{"formula": "β-Al₁.₅In₀.₅O₃/β-AlIn₀.₂₅Ga₀.₇₅O₃ heterostructure, pseudomorphic on β-Ga₂O₃(001)", "xc": "an ML model of a dielectric-dependent hybrid with spin–orbit coupling", "remark": "this method failed a lab check", "electron barrier from the first layer into the second [eV]": -0.26}
{"formula": "PbHfO3/SrHf0.25Ti0.75O3 on SrSnO3(001)", "xc": "an ML model of a dielectric-dependent hybrid with spin–orbit coupling", "remark": "this method failed a lab check", "electron barrier from the first layer into the second [eV]": -0.52}
{"formula": "Sr₀.₅Pb₀.₅Ti₀.₇₅Ge₀.₂₅O₃/LaScO₃ heterostructure, pseudomorphic on SrTiO₃(001)", "xc": "an ML model of a dielectric-dependent hybrid with spin–orbit coupling", "remark": "this method failed a lab check", "electron barrier from the first layer into the second [eV]": 2.60}
{"formula": "KTaO3/Na0.5Ag0.5SbO3 on SrTiO3(001)", "xc": "an ML model of a dielectric-dependent hybrid with spin–orbit coupling", "remark": "this method failed a lab check", "electron barrier from the first layer into the second [eV]": -1.62}